Rough figures, taken from calculations and perturbed at random

{"compound": "Hf0.5Zr0.5O2 in hafnia's polar orthorhombic form, with Hf and Zr in alternate (001) planes", "system": "nearest-neighbor pair of an Y atom occupying a Hf site and Ti substituting for Hf", "method": "approximate HSE06", "energy of the 0/-1 transition above the valence band top [eV]": 0.88}
{"compound": "θ-Al2O3", "space_group": "C2/m", "system": "Mg_Al substitution next to a V_O vacancy", "method": "approximate HSE06", "+1/-1 level relative to the VBM [eV]": 3.85}
{"compound": "polar orthorhombic HfO2", "system": "O vacancy", "method": "approximate HSE06", "ε(0/-1) − E_V [eV]": 5.88}